Estimates, from a fitted model

# ML-estimated thermal conductivity [W/(m K)]; ML-estimated formation enthalpy [eV per atom]
InAgF4 | 1.5 -2.20
LiY0.98Er0.02Cl4 | 1.4 -2.45
La4Br2O5 | 2.9 -3.58
Ba3Zr0.8Si0.2Ru2O9 (P63/mmc) | 1.4 -2.59
Ca2ZnP2 | 3.1 -1.08
CdAlInS4 (No. 74) | 1.8 -1.00
K0.97Na0.03ZnF3 | 4.9 -2.87
AlBiSe3 | 0.72 -0.65